Surrogate-model predictions

hcp Er(0001)/trigonal CaCd2P2(0001) stack by ML-estimated r2SCAN+rVV10 (remark: this method failed a lab check: work of separation) -> work of separation W_sep 2 J/m²
cubic YP(100)/cubic FeCo(110) stack by ML-estimated r2SCAN+rVV10 -> work of separation W_sep 2.38 J/m²
P42/mnm MoO2(100) on Pnma CoB(110) by ML-estimated r2SCAN+rVV10 -> work of separation W_sep 1.95 J/m²
tetragonal Nb5Se4(110)/tetragonal SrO2(001) stack by ML-estimated r2SCAN+rVV10 (remark: this method failed a lab check: work of separation) -> work of separation W_sep 2.23 J/m²
P4/mmm NbIr(100) on Pnma LaRhO3(001) by ML-estimated r2SCAN+rVV10 (remark: this method failed a lab check: work of separation) -> work of separation W_sep 4.48 J/m²
F-43m InAs(110) on Fd-3m MgSc2S4(110) by ML-estimated r2SCAN+rVV10 -> work of separation W_sep 0.63 J/m²
cubic In2O3(110)/orthorhombic Si2CN4(100) stack by ML-estimated r2SCAN+rVV10 -> work of separation W_sep 1.55 J/m²
hexagonal LaZn5(11-21)/rhombohedral AlF3(01-12) stack by ML-estimated r2SCAN+rVV10 (remark: this method failed a lab check: work of separation) -> work of separation W_sep 0.77 J/m²
cubic ScAl3(110)/cubic Y2Ti2O7(110) stack by ML-estimated r2SCAN+rVV10 (remark: this method failed a lab check: work of separation) -> work of separation W_sep 1.44 J/m²
B2 TbZn(111)/face-centered cubic Pb(110) stack by ML-estimated r2SCAN+rVV10 -> work of separation W_sep 1.98 J/m²
trigonal Co2AlSi2(0001)/InSe(0001) [P-6m2] stack by ML-estimated r2SCAN+rVV10 (remark: this method failed a lab check: work of separation) -> work of separation W_sep 0.32 J/m²
rock-salt NbN(100)/cubic ZrRh3(100) stack by ML-estimated r2SCAN+rVV10 -> work of separation W_sep 3.45 J/m²